## LaB3O6 (space group R-3c)
ML-r2SCAN results
predicted band gap Eg: 5.5 eV

## ZnAl2SnO6 (space group Pna21)
ML-r²SCAN+rVV10 results
predicted band gap Eg: 3.2 eV